A fitted model's guesses for real and hypothetical materials

[ML-r²SCAN+rVV10 with HSE06 band edges] P63mc GaN(10-10) on P-4m2 CdZnTe2(100) [zincblende (110)]: valence band offset Ev(GaN) − Ev(CdZnTe2) = -1.36 eV
[ML-r²SCAN] Rb2Mg2HF5 in P4/mmm: ΔEf = -3.02 eV/atom
[ML-r²SCAN with HSE06 band edges] LiBi2InS5 in Cmc21, In on the Bi site (In_Bi) (remark: further charges may be stable): transition level ε(0/-1) measured from the VBM = 1.50 eV
[ML-r²SCAN+U] SrNiRuO6 in P312: electron effective mass = 2.59 m_0
[ML-RPBE] Fe3O(2 0 1) surface in C2221: adsorption energy of atomic hydrogen at the GGA-RPBE level = -0.50 eV
[ML-r²SCAN] glassy Si–Y–Al–B–O–N (16.2 at.% Si, 10 at.% Y, 9.6 at.% Al, 2.7 at.% B, 52.2 at.% O and 9.2 at.% N) (remark: a learned potential made the glass): εs = 9.3
[ML-DD-RSH-CAM] Na2Te2Pb7I6Br12 in P21/c, Gd incorporated on the Na sublattice (Gd_Na) (remark: further charges may be stable; 4f levels left out): transition level ε(+1/0) measured from the VBM = 2.29 eV
[an ML model of a dielectric-dependent hybrid + spin-orbit coupling] K0.5Na0.5NbO3/SrTi0.75Ge0.25O3 on NaTa0.25Nb0.75O3(001) (remark: this method failed a lab check): valence band offset Ev(K0.5Na0.5NbO3) − Ev(SrTi0.75Ge0.25O3) = -0.23 eV